Neither calculated nor measured, every value below is a machine-learned model's estimate of what the named method would find. Some random noise has been added.

Checked the ML-HSE06 binding energy (energy released when two neutral defects form a neutral pair) for the first-neighbour pair formed by substitutional Bi on the O site and one Zr atom in place of a host Al atom in α-Al2O3 and got 3.67 eV.
The entry for Cr on the Hf sublattice with an extra Pd atom between lattice sites as its nearest neighbour in Hf0.5Zr0.5O2 in hafnia's polar orthorhombic form, with Hf and Zr in alternate (001) planes records the ML-HSE06 pair stabilization energy (energy saved by combining two neutral defects into a neutral complex) as 4.89 eV.
The ML-HSE06 functional places the binding energy (energy released when two neutral defects form a neutral pair) for the 1NN complex of the Cd_Hf substitutional defect with Cd on the Hf sublattice in polar orthorhombic HfO2 at about -0.37 eV.
ML-HSE06 predicts the binding energy (separated minus paired, all defects neutral) for a single Pd interstitial taken up by an empty As lattice site in zinc-blende AlAs to be 3.4 eV.
In the ML-HSE06 description of the Be_La substitutional defect in the first coordination shell of an interstitial N atom in rhombohedral LaAlO3 (remark: all defects neutral), the pair binding energy is about 1.9 eV.
Entry for a complex of an interstitial Fe atom and an interstitial Mo atom at nearest-neighbour separation in Cu2O (Pn-3m): ML-HSE06 defect-pair binding energy (all species neutral, positive for attraction) = 3.2 eV.
Our ML-HSE06 estimate of the pairing energy (isolated neutral defects minus neutral pair, positive if bound) for a single Pt atom replacing Al directly beside an interstitial Sc atom in α-Al2O3 is 4.0 eV.
Q: What is the ML-HSE06 neutral-pair binding energy for S substituting for O with Ni on the Hf sublattice as its nearest neighbour in HfO2 (Pca21)? A: about 2.18 eV.
Note on a defect pair in monolayer WSe2 with O substituting for Se next to substitutional vanadium on the W site: neutral-pair binding energy with ML-HSE06 is about 0.33 eV.
In the case of the H-on-O substitution and one O atom in an interstitial position side by side in SrTiO3 (I4/mcm) (remark: all defects neutral), the pairwise binding energy from ML-HSE06 is about 3.40 eV.
For a system consisting of the Nb_i defect and an interstitial Ti atom in adjacent positions in the SnO2 lattice, the ML-HSE06 binding energy (separated minus paired, all defects neutral) is about -0.63 eV.
The defect-pair binding energy obtained with ML-HSE06 for substitutional Sb on the Se site as a nearest neighbour of an added Li atom on top of the layer in monolayer MoSe2 (remark: all defects neutral) is 1.60 eV.
We consider a single Sc interstitial in the first coordination shell of C at a site normally held by O in fluorite CeO2 (remark: all defects neutral), for which the ML-HSE06 defect-pair binding energy is 2.2 eV.
[ML-HSE06] The defect binding energy (pair and separate parts all uncharged, positive means bound) for the first-neighbour pair formed by an extra Cl atom between lattice sites and the Pt_i defect in wurtzite AlN is about 4.1 eV.
Evaluating the pair binding strength (energy by which the neutral pair lies below its separate neutral constituents) for Si occupying one P site directly beside the F interstitial in InP with ML-HSE06 gives 0.9 eV.
Turning to zinc-blende InP with substitutional Y on the In site sitting right next to H at a site normally held by P, the ML-HSE06 binding energy (energy released when two neutral defects form a neutral pair) amounts to about 0.8 eV.
The ML-HSE06 number for the complex binding energy (sum of the two neutral formation energies minus that of the neutral pair) of a defect pair in C (Fd-3m) with Y on the C sublattice next to the Hf interstitial is 6.8 eV.
Note on La2O3 in which a vacancy left by a missing O atom has captured one Cu atom in an interstitial position: neutral-state binding energy with ML-HSE06 is 2.70 eV.
